Surrogate-model predictions

With ML-estimated DFT-HSE06, we obtain for Al_Si–W_Si in 4H-carborundum (remark: shallow levels aren't counted) a (0/+) thermodynamic transition level above the valence band edge of 1.62 eV.
Calculations on vacancy-assisted diffusion of substitutional oxygen on nitrogen sites in wurtzite gallium(III) nitride in P6_3mc, No. 186 (q=0) with ML-predicted DFT-r2SCAN yield a migration barrier of 4.1 eV.
Calculations on Sn_Hf–K_i in o-hafnium dioxide in Pca2_1, No. 29 with ML-DFT-HSE06 yield a pairing energy for EF = Ev + Eg/2 (positive = bound) of 0.26 eV.
With ML-estimated DFT-HSE06, we obtain for Ge_Zr–Sr_Hf in ordered Hf0.5Zr0.5O2 in Pc, No. 7 (alloy in an ordered configuration) a pairing energy for Fermi level at the host's own trapped hole's level (positive = bound) of 0.32 eV.
Calculations on Fe_Ga–Si_Ga in β-gallia with surrogate DFT-HSE06 yield a pairing energy for (Fe_Ga–Si_Ga)^{+} formed from Fe_Ga^{0} + Si_Ga^{+} (positive = bound) of 0.02 eV.
With ML-DFT-HSE06, we obtain for C_O–V_Ge in quartz-type germanium oxide a pairing energy for neutral pair from neutral constituents (positive = bound) of 5.82 eV.
Calculations on Nb_Zr–Nb_Zr in baddeleyite (zirconium oxide) with surrogate DFT-HSE06 (remark: shallow levels aren't counted) yield a (0/+) thermodynamic transition level above the valence band edge of 3.78 eV.
Calculations on Ge_Zn–Zn_i in zincite (zinc(II) oxide) with ML-DFT-HSE06 yield a pairing energy for n-type limit, EF = Ec (positive = bound) of 1.02 eV.
Calculations on As_Si–P_O in quartz (silicon dioxide) in P3_221, No. 154 with ML-DFT-HSE06 (remark: shallow levels aren't counted) yield a (2+/3+) thermodynamic transition level above the valence band edge of 0.31 eV.
Calculations on Sc_Al–V_Al in corundum (aluminium oxide) with ML-estimated DFT-HSE06 (remark: shallow levels aren't counted) yield a (0/+) thermodynamic transition level above the valence band edge of 0.97 eV.
With ML-predicted DFT-HSE06, we obtain for interstitial Na next to interstitial O in diamond cubic Si in Fd-3m a pairing energy for (Na_i–O_i)^{+} formed from Na_i^{+} + O_i^{0} (positive = bound) of 0.35 eV.
With ML-DFT-HSE06, we obtain for Ag_Si–Sc_Si in β-trisilicon tetranitride a pairing energy for (Ag_Si–Sc_Si)^{-} formed from Ag_Si^{0} + Sc_Si^{-} (positive = bound) of 0.32 eV.